These calculated values have been blurred a little, so none is exact

formula & symmetry & case & theory & remark & result \\
\hline
cubic Y2O3 & Ia-3 & vacancy of Y next to interstitial H & approximate HSE06 & the host may rearrange around v_Y–H_i(+1) & position of the +1/-2 level above the VBM 2.08 eV \\
diamond & - & As in place of one C atom paired with O replacing a C atom & approximate HSE06 & As_C–O_C(-1) is lower with its parts further apart & defect-pair binding energy for As_C(0) + O_C(-1) → As_C–O_C(-1) 5.34 eV \\